Zn-Co-Cu-Ir compound ZnCo2CuIr2 in No. 123 | ML-r²SCAN | volume per atom: 12.8 Å³ per atom
strontium yttrium bismuth oxide Sr2YBiO6 in No. 146 | ML-r²SCAN | largest thickness-shear coupling k²: 2.9 %